Estimated by a model fitted to DFT

## MgSe₂(110) (Pa3̄)/lanthanum aluminate (110) (Pm3̄m) junction
ML-estimated r2SCAN+rVV10 results
work of separation: 1 J/m²

## zirconium nitride (100) (Fm3̄m)/cesium hexachloroplumbate(IV) (100) (Fm3̄m) junction
ML-estimated r2SCAN+rVV10 results
remark: this method failed a lab check: work of separation
work of separation: 0.5 J/m²

## Pm-3m NdCd(100) on Cmcm Gd3NbO7(010)
ML-estimated r2SCAN+rVV10 results
remark: this method failed a lab check: work of separation
work of separation: 1.8 J/m²

## LaRh₂(111) (Fd3̄m)/palladium silicide (112̄1) (P6̄2m) junction
ML-estimated r2SCAN+rVV10 results
work of separation: 3.1 J/m²

## osmium(101̄0) (P6₃/mmc)/zirconium nitride (100) (Fm3̄m) junction
ML-estimated r2SCAN+rVV10 results
work of separation: 3.6 J/m²

## Fm-3m PbS(100) on Fm-3m MgSe(100)
ML-estimated r2SCAN+rVV10 results
work of separation: 0.4 J/m²

## xenon(100) (Fm3̄m)/Bi₂GeO₅(110) (Cmc2₁) junction
ML-estimated r2SCAN+rVV10 results
work of separation: 0.2 J/m²

## P4/mbm Mo3B2(100) on P-3m1 Ag2F(10-10)
ML-estimated r2SCAN+rVV10 results
work of separation: 2.8 J/m²

## P63/mmc AuSn(10-11) on P4132 Nb3Al2C(100)
ML-estimated r2SCAN+rVV10 results
work of separation: 2.7 J/m²

## cadmium sulfide (110) (F4̄3m)/gold(III) oxide (110) (Fdd2) junction
ML-estimated r2SCAN+rVV10 results
work of separation: 2.2 J/m²

## CaO₂H₂(0001) (P3̄m1)/carbon(110) (Fd3̄m) junction
ML-estimated r2SCAN+rVV10 results
work of separation: 0.5 J/m²

## R-3c LaCuO3(10-14) on Fm-3m ThO2(110)
ML-estimated r2SCAN+rVV10 results
remark: this method failed a lab check: work of separation
work of separation: 1.6 J/m²